# Approximate values from a learned model for possibly hypothetical materials

With ML-DFT-r2SCAN, we obtain for amorphous Al2O3–Y2O3–TiO2–Ga2O3 (51 mol% Al2O3, 38.5 mol% Y2O3, 7.7 mol% TiO2, 2.9 mol% Ga2O3) (remark: a learned potential made the glass) an estimated gap with tail states of 3.7 eV. With ML-DFT-r2SCAN, we obtain for amorphous Si0.91Sr0.09O1.72N0.13 (remark: a learned potential made the glass) an estimated gap with tail states of 3.9 eV.